{"compound": "Ti(0001) on LiGaO2(100) (β-NaFeO2 structure)", "method": "ML-r2SCAN+rVV10 with HSE06 band edges", "ΦBn [eV]": 0.74}
{"compound": "tetragonal BaSrTi₂O₆(110) [perovskite (100)]/face-centered cubic Al(100) interface", "method": "ML-r2SCAN+rVV10", "remark": "this method failed a lab check", "W_sep [J/m²]": 1.72}
{"compound": "ZnSe–AlGaP (31.25% Al) heterointerface, (001) orientation, at the in-plane lattice constant of GaAs", "method": "ML-HSE06 + spin-orbit coupling", "remark": "this method failed a lab check", "conduction band lineup (Al₀.₃₁₂₅Ga₀.₆₈₇₅P measured from ZnSe) [eV]": -0.07}
{"compound": "triclinic C₆H₁₆F₆N₄O₄Re", "space_group": "P1̄, #2", "method": "ML-r2SCAN+rVV10", "conduction-band effective mass [m_0]": 25.9}
{"compound": "triclinic Sr₃Te₄O₁₁", "space_group": "P1̄, #2", "method": "ML-r²SCAN", "electronic part of the relative permittivity (εel)": 3.57}
{"compound": "MnFe4Si6", "space_group": "C2", "method": "ML-r²SCAN", "bulk modulus B [GPa]": 185}
{"compound": "AcZn2", "space_group": "Imma", "system": "(110) surface", "method": "ML-r²SCAN", "E_surf [J/m²]": 0.86}
{"compound": "tetragonal Cu₃Zr₄S₈", "space_group": "P4̄m2, #115", "system": "(001) surface", "method": "an ML model of the study of adsorption in HSE06 (starting from r2SCAN+rVV10's structures)", "sulfur adsorption energy calculated with the HSE06 hybrid functional [eV]": 0.01}
{"compound": "orthorhombic Sn₂MgBa", "space_group": "Pnma, #62", "system": "(201) surface", "method": "ML-RPBE", "DFT (RPBE) adsorption energy for O* [eV]": -1.02}
{"compound": "cubic SnMnCu₂", "space_group": "Fm3̄m, #225", "system": "(110) surface", "method": "ML-RPBE", "DFT (RPBE) adsorption energy for H* [eV]": -0.22}
{"compound": "tetragonal ZnHf₃LuLaC₃", "space_group": "P4mm, #99", "method": "ML-r²SCAN", "E_f [eV per atom]": -0.62}
{"compound": "rhombohedral NbTa₂Ga₂Se₆", "space_group": "R32, #155", "method": "ML-r²SCAN", "predicted band gap [eV]": 0.00}
{"compound": "tetragonal ZnMnTlAs₂", "space_group": "P4₂/mmc, #131", "method": "ML-r²SCAN", "predicted band gap [eV]": 0.00}
{"compound": "ZrTi4Mn5", "space_group": "R-3", "method": "ML-r²SCAN", "electron-phonon resistivity at 300 K [uOhm cm]": 42.0}
{"compound": "film of ScIn₃ on ZnO(101̄0)", "method": "ML-r2SCAN with HSE06 band edges", "remark": "this method failed a lab check", "ΦBn [eV]": -0.35}
{"compound": "La₀.₅Y₀.₅ScO₃–LaScO₃ heterointerface, (001) orientation, at the in-plane lattice constant of NdScO₃", "method": "an ML model of a dielectric-dependent hybrid + spin-orbit coupling", "remark": "this method failed a lab check", "valence band lineup (La₀.₅Y₀.₅ScO₃ measured from LaScO₃) [eV]": -0.01}